{"formula": "Cu4CrTe4", "sg": "C2/m", "xc": "ML-DFT-r2SCAN", "max. atomic moment [μB]": 3.5}
{"formula": "Ni3Nb5Hf2", "sg": "P2/m", "xc": "ML-DFT-r2SCAN", "max. atomic moment [μB]": 0.31}
{"formula": "Mn8Mg7BaSb4O26", "sg": "P1", "xc": "ML-r²SCAN+U", "max. atomic moment [μB]": 4}
{"formula": "MoGa23C19N4", "sg": "Cm", "xc": "ML-DFT-r2SCAN", "max. atomic moment [μB]": 0.6}